Surrogate-model predictions

According to ML-estimated r2SCAN, Fe(i) with charge +1 in SiC (4H) has a hopping barrier for long-range diffusion of 2.35 eV.